Estimates only: a machine-learned model predicted what each named method would give, and no value below is a calculation or measurement. Some random noise has been added.

The ML-HSE06 result for the pair binding energy (energy of the isolated neutral defects minus that of the neutral pair) of the first-neighbour pair formed by interstitial Pt and an interstitial Pt atom in Y2O3 (Ia-3) is 0.8 eV.
Our ML-HSE06 estimate of the binding energy (drop in energy from two distant neutral defects to one neutral pair) for the first-neighbour pair formed by a single S atom replacing O and the F_O substitutional defect in Cu2O (Pn-3m) is 0.6 eV.
In this work, the defect-defect binding energy for the nearest-neighbour pair of a single Ti atom replacing Mo and the Mo monovacancy in monolayer MoS2 (remark: all defects neutral) at the ML-HSE06 level is 0.43 eV.
Evaluating the defect-defect binding energy for substitutional C on the Hf site next to a single S atom replacing O in HfO2 (P21/c) (remark: all defects neutral) with ML-HSE06 gives 1.2 eV.
The ML-HSE06 data give the pairing energy (isolated neutral defects minus neutral pair, positive if bound) for Cd occupying one Ga site as a nearest neighbour of a single Al atom replacing Ga in zinc-blende GaSb as 0.65 eV.
Q: What is the ML-HSE06 defect binding energy (pair and separate parts all uncharged, positive means bound) for interstitial Nb in the first coordination shell of substitutional Co on the Sc site in Sc2O3? A: 3.8 eV.
The ML-HSE06 prediction for the binding energy (drop in energy from two distant neutral defects to one neutral pair) of a defect pair in GaSb (F-43m) with the W_i defect next to Re at a site normally held by Ga is about 2.0 eV.
For the neutral-pair binding energy (positive when the pair is more stable than its separate neutral parts) of the nearest-neighbour pair of a single Sn atom replacing Si and the Mo interstitial in orthorhombic Si2N2O, ML-HSE06 yields 1.0 eV.
ML-HSE06 puts the binding energy (neutral pair relative to its separate neutral parts, positive if bound) for a defect pair in β-Si3N4 with Y substituting for Si next to the P-on-Si substitution at 4.97 eV.
